Cs6O2Te [C2, No. 5] by ML-r²SCAN+rVV10 => effective hole mass 5.5 m0
ScGaO3 [Pnma] by ML-DFT (r2SCAN) => effective hole mass 2.18 m0
RbLi2PSe4 [I-42m, No. 121] by ML-r²SCAN+rVV10 => effective hole mass 1.31 m0
K2SrBe14Hg2Te18 [I-4m2] by ML-r²SCAN+rVV10 => effective hole mass 0.55 m0
Ba5P3F [Fddd, No. 70] by ML-r²SCAN+rVV10 => effective hole mass 1.17 m0
CsInSO4 [Cmcm] by ML-DFT (r2SCAN) => effective hole mass 1.22 m0
Fr3K3Na2Mn4I2Cl14 [C2, No. 5] by ML-r²SCAN+U+rVV10 => effective hole mass 7.4 m0
Mg3Al2O6 [I4/mmm, No. 139] by ML-r²SCAN, averaged at 300 K, over all directions => average hole effective mass 1.39 m0
ordered K0.5Rb0.5Al5Te8 [P-42m, No. 111] by ML-r²SCAN+rVV10 => effective hole mass 1.10 m0
Fe3MoO6 [Cm, No. 8] by ML-r²SCAN+U => effective hole mass 5.2 m0
BaPb5Se6 [C2/m, No. 12] by ML-r²SCAN+rVV10 => effective hole mass 0.288 m0
Cs2RbInF6 [P1, No. 1] by ML-DFT (r2SCAN) => effective hole mass 14.2 m0